Machine-learning estimates, not calculations

Co2B (110) [I4/mcm]/Ti9Se2 (100) [Pbam] was studied in surrogate r²SCAN+rVV10, where its work of separation equals 5 J/m2.
AuSn4 (010) [Ccce]/SrZrO3 (100) [Pm-3m] was studied in surrogate r²SCAN+rVV10 (remark: this method failed a lab check: work of separation), where its work of separation equals 0.8 J/m2.